Machine-learning estimates, not calculations

According to ML-predicted HSE06, the B_Zn substitutional defect and an extra Li atom between lattice sites on neighbouring sites in zinc-blende ZnSe (remark: shallow levels aren't counted) has a position of the +2/0 level above the VBM of 1.88 eV.

According to surrogate HSE06, the S_O-Y_In pair in bixbyite In2O3 [Ia-3] (remark: shallow levels aren't counted) has a position of the +6/+4 level above the VBM of 0.67 eV.

At the ML-predicted HSE06 level, P on O's site next to interstitial O in polar orthorhombic HfO2 (remark: shallow levels aren't counted) shows a +1/-1 thermodynamic level (from VBM) of 3.09 eV.

At the ML-estimated hybrid DFT (HSE06) level, a complex of Y incorporated on the La sublattice and a vanadium interstitial defect in hexagonal La2O3 [P-3m1] (remark: shallow levels aren't counted) shows a transition level above valence band (+1/0) of 4.12 eV.

According to ML-predicted HSE06, the P_C-N_i pair in C [Fd-3m] (remark: shallow levels aren't counted) has a ε(0/-1) above the valence band maximum of 5.1 eV.

According to estimated HSE06, a complex of P occupying one La site and the V_Al defect at nearest-neighbour separation in rhombohedral LaAlO3 (remark: shallow levels aren't counted) has a +2/-1 ionization level above the VBM of 0.92 eV.

At the ML-estimated HSE06 level, F on O's site next to interstitial Cu in monoclinic ZrO2 (remark: shallow levels aren't counted) shows an energy of the +2/0 transition above the valence band top of 4.31 eV.

According to surrogate HSE06, In on Ca's site next to interstitial Cu in fluorite CaF2 (remark: shallow levels aren't counted) has a transition level above valence band (0/-2) of 8.44 eV.

According to ML-predicted HSE06, C on S's site next to Si on S's site in bulk 2H-WS2 (remark: shallow levels aren't counted) has a 0/-1 thermodynamic level (from VBM) of 0.88 eV.

At the estimated HSE06 level, Zr in place of one Zn atom paired with a F_i interstitial in crystalline InGaZnO4, with Ga and Zn ordered in rows (remark: shallow levels aren't counted) shows a (+2/+1) level measured from the valence band maximum of 0.24 eV.

According to ML-predicted HSE, Al on Y's site next to interstitial vanadium (V, which isn't a vacancy) in cubic Y2O3 [Ia-3] (remark: shallow levels aren't counted) has an E(+4/+3) - E_VBM of 0.01 eV.

At the estimated HSE06 level, the 1NN complex of substitutional Cl on the C site with one O atom in place of a host Si atom in 4H-SiC [P63mc] (remark: shallow levels aren't counted) shows a (+1/0) level measured from the valence band maximum of 2.4 eV.

At the ML-HSE06 level, a nearest-neighbor pair of zinc in place of one molybdenum atom and oxygen in place of one sulfur atom in 2H-MoS2 [P63/mmc] (remark: shallow levels aren't counted) shows a -1/-2 ionization level above the VBM of 0.66 eV.

According to estimated HSE06, B on Al's site next to interstitial C in θ-Al2O3 (remark: shallow levels aren't counted) has a ε(0/-1) − E_V of 5.01 eV.

According to estimated HSE06, the Ge_Mg-V_O complex in rock-salt MgO (remark: shallow levels aren't counted) has a 0/-2 thermodynamic level (from VBM) of 5.66 eV.

At the surrogate HSE06 level, B on Si's site next to interstitial vanadium (V, which isn't a vacancy) in diamond cubic Si [Fd-3m] (remark: shallow levels aren't counted) shows a (+1/0) CTL above the VBM of 0.83 eV.

At the ML-estimated HSE06 level, the La_B-Zn_B pair in cubic BN (remark: shallow levels aren't counted) shows a E(+2/+1) − E_VBM of 0.06 eV.

According to estimated HSE06, Ca at a site normally held by Cu in the first coordination shell of As on the O sublattice in cuprite (Cu2O) (remark: shallow levels aren't counted) has a transition level for +1/0 relative to the VBM of 0.38 eV.

According to ML-predicted HSE06, the first-neighbour pair formed by Zn substituting for Ga and the Ta-on-Ga substitution in β-Ga2O3 (remark: shallow levels aren't counted) has a position of the +2/+1 level above the VBM of 0.27 eV.

According to ML-estimated HSE06, a complex of an extra H atom between lattice sites and Fe occupying one Zn site at nearest-neighbour separation in wurtzite ZnO (remark: shallow levels aren't counted) has a transition level above valence band (+2/+1) of 1.03 eV.

At the ML-predicted HSE06 level, a nearest-neighbor pair of interstitial O and an extra, interstitial Mn atom in beta-Si3N4 (remark: shallow levels aren't counted) shows a +1/0 charge-state transition energy above the VBM of 1.9 eV.

At the ML-predicted HSE06 level, Cd at a site normally held by Ga with the Y_Ga substitutional defect as its nearest neighbour in wurtzite GaN (remark: shallow levels aren't counted) shows a +1/0 thermodynamic level (from VBM) of 0.01 eV.

According to surrogate HSE06, substitutional Hf on the Si sublattice beside substitutional Ca on the Si sublattice in α-quartz SiO2 [P3221] (remark: shallow levels aren't counted) has a 0/-1 level relative to the VBM of 3.06 eV.

According to ML-HSE06, the Ge_Al substitutional defect directly beside Nb occupying one Al site in wurtzite AlN (remark: shallow levels aren't counted) has a thermodynamic charge transition level (+2/+1) from the valence band of 3.3 eV.